ML estimates for real and hypothetical materials (not first-principles results):

[ML-HSE06] Mg3HgTe4 [No. 215], N_{Te} (remark: further charges may be stable): transition level above valence band (+1/0) = 0.4 eV